Calculated results with some random noise added

At the approximate HSE06 level, C at an O site next to Y on the Hf site in ferroelectric orthorhombic HfO2 shows a +1/0 ionization level above the VBM of 2.83 eV.

At the approximate HSE06 level, the 1NN complex of the C_O substitutional defect with one Ge atom in place of a host Al atom in α-Al2O3 shows a 0/-1 ionization level above the VBM of 4.86 eV.

According to approximate HSE06, O at a C site paired with a missing C atom in 3C-SiC has a binding energy of the complex formed via O_C(+2) + v_C(+1) → O_C–v_C(+3) of -0.2 eV.